Output of a DFT surrogate for possibly hypothetical materials:

Formula  Space group  Functional  Shear modulus [GPa]
Zn8In2Ni2TeIr3  P4mm  ML-r²SCAN  45.9
Ga2SeS  Pnma  ML-r²SCAN+D4  20.4